Estimates, from a fitted model

# ML-estimated band gap E_g [electron volts]; ML-estimated volume per atom [Å³]; ML-estimated thermal conductivity λ [W m⁻¹ K⁻¹]; ML-estimated θ_D [kelvin]; ML-estimated bulk modulus K [GPa]
PrBr$_{2.1}$Cl$_{0.9}$ is 5.16 29.0 0.75 182 32.3
Se$_{0.1}$P$_{0.9}$ is 1.42 21.4 4.37 276 22.6
Sr$_{3}$Ho$_{3}$V$_{3}$Si$_{2}$O$_{19}$ is 3.26 13.26 1.80 421 100
Ca0.99Ba0.01Fe2O4 (space group Pnma) is 1.93 10.82 5.2 592 170
cerium rhodium oxide CeRhO$_{3}$ is 1.32 12.17 5.8 397 180
In$_{0.4}$Ga$_{0.6}$As$_{0.83}$P$_{0.17}$ is 1.16 24.2 5.2 295 70
SnSbInS$_{4}$ is 1.52 24.2 0.89 221 31.2
LiCdP$_{3}$O$_{9}$ is 6.32 12.04 2.07 449 64